Surrogate-model predictions

TiAlN2 (001) [rock salt (100)]/ZrN (100) stack | ML-estimated r²SCAN+rVV10 | ideal work of separation (W_sep) 1.58 J/m2